# Values estimated by a neural network (not calculations)

When the (312) surface of LuY2WRu4 (I4/mmm) is calculated with ML-r2SCAN, the surface energy γ is 1.98 J m-2.